Machine-learning estimates, not calculations

At the ML-HSE06 level, Si_{Zn}–Ag_{Zn} in zinc blende ZnS (remark: shallow levels aren't counted) shows a (+1/-1) CTL above the VBM of 2.8 eV.
According to ML-estimated HSE06, Hf_{Zr}–B_{Zr} in monoclinic ZrO₂ (space group P2₁/c) (remark: shallow levels aren't counted) has a (-2/-3) CTL above the VBM of 5.18 eV.
At the ML-predicted HSE06 level, interstitial H next to interstitial vanadium (V, which isn't a vacancy) in ZnTe (space group F-43m) (remark: shallow levels aren't counted) shows a (+2/0) CTL above the VBM of 0.67 eV.
According to ML-predicted HSE06, Naᵢ–Hᵢ in alpha-Al₂O₃ (space group R-3c) (remark: shallow levels aren't counted) has a (0/-2) CTL above the VBM of 8.07 eV.
At the estimated HSE06 level, Niᵢ–Cl_{O} in cubic Sc₂O₃ (remark: shallow levels aren't counted) shows a (+1/0) CTL above the VBM of 5.03 eV.
According to ML-estimated HSE06, Te_{O}–Ca_{Ga} in β-Ga₂O₃ (space group C2/m) (remark: shallow levels aren't counted) has a (+4/+3) CTL above the VBM of 0.66 eV.
According to surrogate HSE06, Ga on O's site next to interstitial Mn in hexagonal La2O3 (space group P-3m1) (remark: shallow levels aren't counted) has a (+7/+6) CTL above the VBM of 1.68 eV.
According to ML-predicted HSE06, P on Si's site next to S on O's site in alpha-quartz SiO2 (space group P3221) (remark: shallow levels aren't counted) has a (+1/-1) CTL above the VBM of 5.55 eV.
According to ML-predicted HSE06, Te_{O}–Re_{Ti} in tetragonal SrTiO₃ (space group I4/mcm) (remark: shallow levels aren't counted) has a (+2/+1) CTL above the VBM of 2.52 eV.
At the surrogate HSE06 level, Feᵢ–C_{Ga} in hexagonal GaN (remark: shallow levels aren't counted) shows a (+3/+2) CTL above the VBM of 0.93 eV.
According to ML-estimated HSE06, Zr on Cu's site next to interstitial H in Cu2O (space group Pn-3m) (remark: shallow levels aren't counted) has a (+1/0) CTL above the VBM of 0.65 eV.
At the surrogate HSE06 level, Zr_{Si}–Sn_{Si} in beta-Si₃N₄ (remark: shallow levels aren't counted) shows a (+1/0) CTL above the VBM of 0 eV.
According to estimated HSE06, I_{O}–Ag_{In} in cubic In₂O₃ (remark: shallow levels aren't counted) has a (+4/+3) CTL above the VBM of 0.25 eV.
At the ML-estimated HSE06 level, Ag on C's site next to interstitial O in 4H-SiC (space group P63mc) (remark: shallow levels aren't counted) shows a (-1/-2) CTL above the VBM of 2.5 eV.
At the ML-predicted HSE06 level, Mnᵢ–Sb_{Si} in Si-I (remark: shallow levels aren't counted) shows a (+2/+1) CTL above the VBM of 0.66 eV.
According to ML-predicted HSE06, Se_{O}–As_{O} in sinoite (Si₂N₂O) (remark: shallow levels aren't counted) has a (0/-1) CTL above the VBM of 2.89 eV.
At the surrogate HSE06 level, Coᵢ–Va_{O} in B1 MgO (remark: shallow levels aren't counted) shows a (+1/0) CTL above the VBM of 5.34 eV.
At the ML-estimated HSE06 level, Te_{As}–Fe_{Al} in zinc blende AlAs (space group F-43m) (remark: shallow levels aren't counted) shows a (+1/0) CTL above the VBM of 0.52 eV.
According to surrogate HSE06, Crᵢ–Be_{Hf} in ordered Hf₀.₅Zr₀.₅O₂ (space group Pc) (chemically ordered alloy) (remark: shallow levels aren't counted) has a (-2/-3) CTL above the VBM of 5.35 eV.
At the ML-predicted HSE06 level, Zn_{Si}–Fe_{Si} in zircon-type ZrSiO₄ (remark: shallow levels aren't counted) shows a (-2/-3) CTL above the VBM of 2.46 eV.
At the ML-predicted HSE06 level, Ca on Y's site next to interstitial vanadium (V, which isn't a vacancy) in cubic Y2O3 (space group Ia-3) (remark: shallow levels aren't counted) shows a (+1/0) CTL above the VBM of 3.73 eV.
According to estimated HSE06, Nb_{Zn}–Hf_{Zn} in wurtzite ZnO (remark: shallow levels aren't counted) has a (+4/+3) CTL above the VBM of 1.13 eV.
According to ML-estimated HSE06, Si_{Cd}–S_{Te} in sphalerite-type CdTe (remark: shallow levels aren't counted) has a (+2/0) CTL above the VBM of 1.14 eV.
According to ML-HSE06, Crᵢ–O_{S} in tungstenite (WS₂) (space group P6₃/mmc) (remark: shallow levels aren't counted) has a (+1/0) CTL above the VBM of 1.27 eV.
At the ML-HSE06 level, Te_{O}–Ta_{Hf} in m-HfO₂ (remark: shallow levels aren't counted) shows a (+3/+1) CTL above the VBM of 1.73 eV.
According to ML-predicted HSE06, Liᵢ–As_{N} in h-BN (space group P6₃/mmc) (remark: shallow levels aren't counted) has a (0/-1) CTL above the VBM of 4.81 eV.